Properties predicted by machine learning for materials that may not exist:

Calculations on La7As3Se6 in P-31m, trigonal with ML-HSE06 yield a predicted energy gap of 1.09 eV. Calculations on C4H7O3N in Pbcn, orthorhombic with ML-r2SCAN+rVV10 yield a predicted energy gap of 4.86 eV. With ML-r2SCANh, we obtain for MoWO6 in R-3, rhombohedral (remark: without LO-TO splitting) a highest-frequency Γ mode without LO–TO splitting of 1040 cm^-1. Calculations on the (212) surface of HoLuCu4Si4 in Pmmm with ML-RPBE yield a DFT-RPBE adsorption energy E_ads of H of -0.27 eV. With ML-r2SCAN+rVV10 with HSE06 band edges, we obtain for 1L-MoTe2 in contact with Nb2CS2 (remark: this method failed a lab check) an n-SBH of 1.39 eV. With ML-r2SCAN+rVV10, we obtain for Al3Sc (111) bonded to Mo-ended A15-structured Mo3Si (110) (remark: this method failed a lab check) a separation work of 3.81 J/m^2. Calculations on the SiGe (3.125% Ge)/Si0.75Ge0.21875Sn0.03125 heterojunction on GaAs(001) with ML-HSE06 + spin-orbit coupling (remark: this method failed a lab check) yield an E_v(first layer) - E_v(second layer) of -0.12 eV. With ML-r2SCANh, we obtain for SrLa2O3S in Cm, monoclinic a high-frequency dielectric constant ε_∞ of 4.22. Calculations on BiCaNb2O3N3 in P1, triclinic with ML-HSE06 yield a high-frequency dielectric constant ε_∞ of 7.03. With ML-HSE06, we obtain for Ba2O(OH)2 in C2/m a predicted energy gap of 4.69 eV. Calculations on Ti4Ga2Cu2Ag4O15 in P1, triclinic with ML-r2SCAN+U yield an electron effective mass m* of 9.1 m_e. Calculations on ZrSi3 on amorphous HfO2 with 7 O/nm² between them with ML-r2SCAN (remark: a learned potential made the glass; this method failed a lab check) yield an effective work function of 3.81 eV. Calculations on Tm substituting for Au in AuOF in R-3, rhombohedral with ML-r2SCAN with HSE06 band edges (remark: further charges may be stable; 4f levels left out) yield a (1+/0) thermodynamic transition level above the valence band edge of 0.69 eV. With ML-PBEsol, we obtain for In3ScAl2 in P4mm, tetragonal a bulk modulus of 68 GPa. With ML-r2SCAN+rVV10, we obtain for Sc(0001) on SiO2(111) (α-cristobalite structure) (remark: this method failed a lab check) a separation work of 2.14 J/m^2. With ML-r2SCAN, we obtain for Cu2C in P3m1, trigonal an orientation-averaged linear expansion coefficient α(300 K) of 12.0 ppm/K. Calculations on the a-SiO2/a-HfO2 heterostructure with a ternary oxide interlayer of 50 cation% P and 50 cation% Ga with ML-r2SCAN (remark: a learned potential made the glass; this method failed a lab check; the HfO2 is largely crystalline) yield a threshold voltage shift of -0.167 V. Calculations on CdZn3Se4 in P63mc, hexagonal with ML-r2SCAN+rVV10 yield an electron effective mass m* of 0.127 m_e. Calculations on InTe (100) [Fm-3m] on top of Cd2GeAs4 (001) [Pnma] with ML-r2SCAN+rVV10 with HSE06 band edges (remark: this method failed a lab check) yield an n-SBH of 0.62 eV. With ML-r2SCAN, we obtain for K2ReTcO8 in P-1, triclinic a low-frequency dielectric constant of 5.43. With an ML model of a dielectric-dependent hybrid + spin-orbit coupling, we obtain for the β-(In0.125Ga0.875)2O3/β-AlGaO3 heterojunction on β-Al0.75In0.25GaO3(010) (remark: this method failed a lab check) an E_v(first layer) - E_v(second layer) of -0.03 eV. Calculations on FeNiP6 in C2/m, monoclinic with ML-r2SCAN yield a Drude plasma energy ħΩ_p of 0.69 eV. With ML-r2SCAN+U, we obtain for Sc7W3O20 in P21212, orthorhombic a bulk modulus of 173 GPa. Calculations on the (001) surface plane of ThCIn in Cmcm, orthorhombic with ML-r2SCAN yield an E_ad of H using r²SCAN of -0.41 eV. With ML-r2SCAN, we obtain for LiSiB6 in Cmce, orthorhombic a shear modulus μ of 149 GPa. With ML-r2SCAN with HSE06 band edges, we obtain for the Ge vacancy in Pb2ZrGeO6 in P4mm, tetragonal (remark: further charges may be stable) a (1+/0) thermodynamic transition level above the valence band edge of 0.50 eV. With ML-HSE06, we obtain for the (102) surface of Hf3Pd4Bi2Sb2 in I-42m (from the bulk band edges) an ionization energy of 4.36 eV. With ML-r2SCAN, we obtain for crystalline Pt3W on a-HfSiO4, with 2 O/nm² at the interface (remark: a learned potential made the glass) a work of separation W_sep without relaxation of 1.40 J/m^2. Calculations on Mn2Au (110) [I4/mmm] on top of La2O3 (110) [Ia-3] with ML-r2SCAN+rVV10 with HSE06 band edges (remark: this method failed a lab check) yield an n-SBH of 1.57 eV. With ML-r2SCAN, we obtain for a pair of Si_Al and Al_Si antisite defects in Al2SiO5 in C2/c, monoclinic (charge: 0) a defect formation energy E_form of a closely spaced antisite pair of 2.07 eV. With ML-r2SCAN, we obtain for the (001) surface plane of Mg21Ti3Tl7Co5Pd7 in Pmmm, orthorhombic a surface energy γ of 0.65 J/m^2. With an ML model of the study of adsorption in HSE06 (starting from r2SCAN's structures), we obtain for the (010) surface of V2RuPt in Cmmm a ΔE_N* (HSE06) of -1.67 eV.